# Predictions of a model fitted to DFT for known or invented materials (not first-principles results)

* rhombohedral Sc₂(C₃H₂O₆)₃·6H₂O (No. 155): ML-HSE06 estimated energy gap 5.77 eV
* orthorhombic AuK₂CsO₂ (No. 58): ML-HSE06 estimated energy gap 3.23 eV
* Ga15Ta16SbO64 (C2): ML-HSE06 estimated energy gap 3.63 eV
* monoclinic CuSr₂F₇ (No. 15): ML-HSE06 estimated energy gap 3.05 eV
* cubic ScSeBr (No. 198): ML-HSE06+D3 estimated energy gap 3.04 eV
* monoclinic GeHf₂O₆ (No. 9): ML-HSE06 estimated energy gap 5.86 eV
* NaLiPaSe3 (P21/m): ML-HSE06 estimated energy gap 2.16 eV
* monoclinic Au₆Sn₈TiRa₃S₂₀ (No. 6): ML-HSE06 estimated energy gap 1.44 eV
* monoclinic ReSn₁₆Ca₇O₃₂ (No. 8): ML-HSE06 estimated energy gap 1.64 eV
* orthorhombic CrMnSc₂O₄ (No. 55): ML-HSE06 estimated energy gap 2.37 eV
* ZnPtO2 (Pmmm): ML-HSE06 estimated energy gap 0.00 eV
* monoclinic Cs₄Cr₃Sb₄MoO₂₄ (No. 6): ML-DD-RSH-CAM estimated energy gap 5.32 eV